a-Sn0.87Al0.13O1.935 by ML-r²SCAN+rVV10 (remark: a learned potential made the glass) → mass density 6.28 g cm⁻³
a-ZrOxNy (O:N = 95:5) by ML-r²SCAN with HSE06's shift (remark: a learned potential made the glass; this method failed a lab check) → predicted Tauc gap 4.26 eV
Ta2CTe2 (No. 164), (0001)-oriented surface by ML-r2SCAN meta-GGA → WF 4.39 eV
Ti (No. 191), aluminum dissolved at low concentration by ML-r2SCAN meta-GGA → solution energy referenced to the solute's elemental chemical potential -0.91 eV